At the ML-r²SCAN with HSE06 band edges level, C on N's site in Sr2NbN3 in C2/c (remark: further charges may be stable) shows a transition level ε(+/0) measured from the VBM of 0.69 eV. At the ML-r²SCAN+rVV10 level, Au$_{4}$Pt$_{3}$Ag$_{8}$ in No. 115 shows an estimated bandgap of 0.00 eV. According to ML-r²SCAN+rVV10, a GaHCl$_{2}$(10$\bar{1}$) slab in No. 11 has an E$_{surf}$ of 0.11 J/m². At the ML-r²SCAN with HSE06 band edges level, Ti$_{3}$Pd$_{5}$ on a Ga$_{2}$AsP(001) substrate (remark: this method failed a lab check) shows an n-type barrier height of 1.00 eV. According to ML-r2SCAN, Mg$_{2}$CuSiBS$_{6}$ in No. 2 has an electronic part of the relative permittivity (ε$_{el}$) of 5.07. According to ML-r2SCAN, a Pd$_{2}$PtZn(110) slab in No. 65 has an E$_{surf}$ of 1.70 J/m². According to ML-r²SCAN+rVV10, Co(0001) in contact with anti-anatase-structured Mo$_{2}$N(100) (remark: this method failed a lab check) has a work of interfacial separation per unit area of 3.73 J/m². At the ML-r²SCAN+rVV10 with HSE06 band edges level, Rh(111) on LaScO3(001) (orthorhombic perovskite structure) shows an n-type barrier height of 2.79 eV. According to ML-r²SCAN on a learned potential's paths, Be vacancy (V$_{\mathrm{Be}}$) diffusion in Zn$_{7}$Be$_{8}$IrS$_{16}$ in No. 1 (ion charge: 2, path: the easiest) has an E$_{m}$ of 1.61 eV. At the ML-HSE06 level, Cd4TeSe7 in R3m shows an estimated bandgap of 0.51 eV. At the ML-r²SCAN+rVV10 level, a HfSc$_{3}$Nb$_{2}$BiO$_{14}$(011) slab in No. 63 shows an ionization potential of 7.06 eV. According to ML-RPBE, an Y$_{2}$FeRuC$_{2}$(010) slab in No. 47 has a DFT-RPBE adsorption energy E$_{ads}$ of Cl of -2.48 eV.